Surrogate-model predictions

compound & space group & system & theory & result \\
\hline
HfO2 & Pca21 & W on Hf's site next to W on Hf's site & surrogate DFT-HSE06 & E$_{b}$ for Fermi level at the host's own trapped hole's level (energy released on pairing) -0.26 eV \\
Si & - & F-Co pair ($\mathrm{F_{i}}$–$\mathrm{Co_{i}}$) & ML-predicted DFT-HSE06 & E$_{b}$ for $\mathrm{Co_{i}}^{1+}$ + $\mathrm{F_{i}}^{1+}$ → ($\mathrm{Co_{i}}$-$\mathrm{F_{i}}$)$^{2+}$ (energy released on pairing) -0.14 eV \\
4H-SiC & P63mc & Se on Si's site next to interstitial O & surrogate DFT-HSE06 & E$_{b}$ for $\mathrm{Se_{Si}}^{0}$ + $\mathrm{O_{i}}^{2-}$ → ($\mathrm{Se_{Si}}$-$\mathrm{O_{i}}$)$^{2-}$ (energy released on pairing) 0.86 eV \\
quartz (O$_{2}$Si) & P3$_{2}$21, No. 154 & S-P pair ($\mathrm{S_{O}}$–$\mathrm{P_{Si}}$) & surrogate DFT-HSE06 & E$_{b}$ for $\mathrm{P_{Si}}^{1+}$ + $\mathrm{S_{O}}^{1+}$ → ($\mathrm{P_{Si}}$-$\mathrm{S_{O}}$)$^{2+}$ (energy released on pairing) -1.28 eV \\